Approximate values: calculated results with some random noise added.

Approximate r2SCAN meta-GGA predicts the unrelaxed work of adhesion for the crystalline Hf$_{3}$ScN$_{4}$–a-ZrO$_{2}$ interface, with 2 O/nm² at the interface (remark: a learned potential made the glass) to be 4.77 J/m2.
For reference, the approximate r2SCAN meta-GGA vacancy formation energy (VFE) for vacancy-mediated Ta diffusion on the Ir sublattice in fcc Ir is about 1.85 eV.
For a defect pair of Ca substituting for Al and an Al vacancy in wurtzite AlN (remark: Ca_Al–v_Al(+2) can rearrange into a lower defect; the host may rearrange around Ca_Al–v_Al(+2); Ca_Al–v_Al(+1) can rearrange into a lower defect; the host may rearrange around Ca_Al–v_Al(+1); Ca_Al–v_Al can rearrange into a lower defect), approximate PBE0 gives the (+1/+2) double donor level above the valence band as about 0.57 eV.
Q: What is the approximate HSE06 hybrid DFT interfacial segregation energy relative to bulk GaN for the AlN/GaN(0001) heterostructure with an interfacial N atom replaced by P (2.85 × 10¹⁴ atoms per square centimeter)? A: about -0.02 eV.
For vacancy-mediated Al diffusion on the Ge sublattice in rutile GeO$_{2}$ (charge state -5) (remark: The guest and the vacancy have formal charges of one sign, so they may repel, and be kept together only by the definition), the approximate r2SCAN meta-GGA upper bound to the energy barrier for migration in three dimensions is 3.21 eV.
What does approximate r2SCAN meta-GGA give for the max. E$_{TS}$ over solute jumps of Ga migration by the vacancy mechanism in BAs (F-43m, zinc-blende, on B's site, paired with a vacancy of B, charge -3) (remark: The r2SCAN search in 216 sites also met a path whose top is at only about 3.4 eV)? about 1.86 eV.
Modelling O on N's site next to a vacancy of N in wurtzite AlN (P63mc) (remark: O_N–v_N(+4) may not be converged) with approximate HSE06 hybrid DFT, one finds that the metastable (+3/+4) transition level above the valence band is about 0.7 eV.
With the approximate r2SCAN meta-GGA functional, the (0/+1) donor level above the valence band for a defect pair of Si substituting for Hf and a Cu interstitial defect in monoclinic HfO$_{2}$ works out to about 3.5 eV.
Approximate r²SCAN+rVV10 with HSE06 band edges predicts the conduction band lineup (PbS measured from Ge$_{3}$N$_{4}$) for Fm-3m PbS(110) on P31c Ge3N4(10-10) to be -2.62 eV.
In the case of a tetragonal ZrSiO$_{4}$ (110)/rhombohedral RbHoS$_{2}$ (10$\bar{1}$4) stack (remark: 4f levels left out), the conduction band lineup (ZrSiO$_{4}$ measured from RbHoS$_{2}$) from approximate r²SCAN+rVV10 with HSE06 band edges is about 0.5 eV.
The approximate r²SCAN+rVV10 (VASP, on a learned potential's structure, coarse mesh) data give the ΔE$_{seg}$ per defect for the Ru (11$\bar{2}$4) grain boundary with S at interstitial site 2 as about -1.97 eV.
